Estimates from a network trained on simulations for real and hypothetical materials.

KTl4Cu3W8O32 in No. 2 by ML-HSE06 -> ΔEf -1.7 eV per atom
Re8Zn in No. 139 by ML-r2SCAN -> ΔEf 0.1 eV per atom